Machine-learning estimates, not calculations

| Crystal | Functional | Remark | Work of separation per unit area [J/m2] |
|---|---|---|---|
| orthorhombic copper antimony disulfide (001) deposited on cubic sodium bromide (100) | surrogate r2SCAN+rVV10 | - | 0.25 |
| cubic SrHg(110) deposited on 1T'-MoTe2(001) | surrogate r2SCAN+rVV10 | - | 1.08 |
| tetragonal indium bismuthide (001) deposited on tetragonal TaMoN(001) | surrogate r2SCAN+rVV10 | - | 0.91 |
| B27-TiB(001) deposited on rhombohedral calcium cyanamide (11-20) | surrogate r2SCAN+rVV10 | this method failed a lab check: work of separation | 1.28 |
| tetragonal NbPd3(001) deposited on monoclinic tantalum oxynitride (111) | surrogate r2SCAN+rVV10 | this method failed a lab check: work of separation | 2.82 |
| rhombohedral thallium bismuth telluride (0001) deposited on trigonal neodymium oxyselenide (0001) | surrogate r2SCAN+rVV10 | - | 0.29 |
| Pm-3m RuAl(110) on Fm-3m Ag(111) | surrogate r2SCAN+rVV10 | - | 2.71 |
| P63/mmc Ru(0001) on Pm-3m ZrRh3(100) | surrogate r2SCAN+rVV10 | - | 4.78 |
| monoclinic Ir4Si5(10-1) deposited on cubic ruthenium aluminide (111) | surrogate r2SCAN+rVV10 | - | 4.59 |
| chalcopyrite CuBS2(103) deposited on rhombohedral calcium carbonate (0001) | surrogate r2SCAN+rVV10 | - | 0.76 |
| Fm-3m Ni(100) on P4/nmm ZrSiS(001) | surrogate r2SCAN+rVV10 | - | 2.66 |
| hexagonal Pt2Ge(10-10) deposited on hexagonal BaAgSb(0001) | surrogate r2SCAN+rVV10 | this method failed a lab check: work of separation | 1.06 |